Estimates from a network trained on simulations for real and hypothetical materials (not calculations).

At the ML-r²SCAN level, RhRu5Ta6 in C2/m, No. 12 shows a bulk modulus B of 268 GPa. According to ML-r²SCAN, the Ru2YCaSi2 (001) surface in P4mm, No. 99 has a specific surface energy of 0.5 J/m2.